A fitted model's guesses (not simulated directly):

Compound & Symmetry & Functional & Predicted energy gap [eV] \\
\hline
Cu$_4$Ge$_2$Pb$_2$ScY$_2$ & Cm & ML-r2SCAN & 0.00 \\
CuRu$_5$Ta$_4$ & C2/m & ML-r2SCAN & 0.00 \\